ML-r²SCAN+rVV10 predicts that RuAl(110) on Pb-ended PbTiO3(100) (tetragonal perovskite structure) (remark: this method failed a lab check) has a separation work of 1.05 J/m^2. ML-r²SCAN+rVV10 gives the MoO2(010) (tugarinovite type)/Rh(111) interface (remark: this method failed a lab check) a separation work of 1.78 J/m^2. ML-r²SCAN+rVV10 gives the Ga2O3(01−12) (corundum structure)/Rh(111) interface (remark: this method failed a lab check) a separation work of 1.87 J/m^2. ML-r²SCAN+rVV10 predicts that Pd(111) on N-ended Ta2N(0001) (ε-Fe2N structure) (remark: this method failed a lab check) has a separation work of 2.31 J/m^2. ML-r²SCAN+rVV10 gives the MoSi2(110) (molybdenum disilicide type)/Mo(110) interface (remark: this method failed a lab check) a separation work of 4.92 J/m^2. ML-r²SCAN+rVV10 gives the ZrSiO4(100) (zircon type)/Na(110) interface (remark: this method failed a lab check) a separation work of 0.70 J/m^2. ML-r²SCAN+rVV10 predicts that Sb(0001) on HfGeO4(112) (scheelite structure) (remark: this method failed a lab check) has a separation work of 0.66 J/m^2. ML-r²SCAN+rVV10 predicts that the Nb2C(0001) (anti-CdI2 type)/Fe(110) interface (remark: this method failed a lab check) has a separation work of 5.09 J/m^2. ML-r²SCAN+rVV10 gives Au(001) on NaF(110) (rock salt structure) (remark: this method failed a lab check) a separation work of 0.53 J/m^2. ML-r²SCAN+rVV10 predicts that the ZrO2(110) (polar orthorhombic hafnia structure)/Na(110) interface (remark: this method failed a lab check) has a separation work of 0.97 J/m^2. ML-r²SCAN+rVV10 gives the NiGe(210) (MnP type)/Rh(111) interface (remark: this method failed a lab check) a separation work of 3.41 J/m^2. ML-r²SCAN+rVV10 gives the Zr-terminated ZrB2(0001) (aluminium diboride type)/CuPd(110) interface (remark: this method failed a lab check) a separation work of 4.72 J/m^2. ML-r²SCAN+rVV10 predicts that the NbSi2(0001) (C40 type)/Cu3Au(111) interface (remark: this method failed a lab check) has a separation work of 3.17 J/m^2. ML-r²SCAN+rVV10 predicts that the BAs(110) (zinc blende type)/TiN(001) interface (remark: this method failed a lab check) has a separation work of 1.16 J/m^2. ML-r²SCAN+rVV10 predicts that the Ta-terminated TaB2(0001) (aluminium diboride type)/Re(0001) interface (remark: this method failed a lab check) has a separation work of 5.94 J/m^2. ML-r²SCAN+rVV10 predicts that the YSi(010) (CrB type)/Zn(0001) interface (remark: this method failed a lab check) has a separation work of 1.82 J/m^2. ML-r²SCAN+rVV10 gives the LiCl(110) (rock salt type)/Ag(001) interface (remark: this method failed a lab check) a separation work of 0.46 J/m^2. ML-r²SCAN+rVV10 gives the Nb2C(01−11) (anti-CdI2 type)/RuAl(110) interface (remark: this method failed a lab check) a separation work of 4.10 J/m^2. ML-r²SCAN+rVV10 predicts that the YAlO3(010) (orthorhombic perovskite type)/CoAl(110) interface (remark: this method failed a lab check) has a separation work of 2.16 J/m^2. ML-r²SCAN+rVV10 gives the Zr-terminated CaZrO3(010) (orthorhombic perovskite type)/Ca(001) interface (remark: this method failed a lab check) a separation work of 1.44 J/m^2. ML-r²SCAN+rVV10 gives the Mg-terminated MgB2(0001) (aluminium diboride type)/Pt3Sn(111) interface (remark: this method failed a lab check) a separation work of 3.47 J/m^2. ML-r²SCAN+rVV10 predicts that the ZrO2(100) (polar orthorhombic hafnia structure)/Cu(111) interface (remark: this method failed a lab check) has a separation work of 0.96 J/m^2. ML-r²SCAN+rVV10 gives Pd(001) on ZnWO4(010) (wolframite structure) (remark: this method failed a lab check) a separation work of 1.01 J/m^2. ML-r²SCAN+rVV10 gives the Al2O3(01−12) (corundum structure)/NiAl(110) interface (remark: this method failed a lab check) a separation work of 1.21 J/m^2.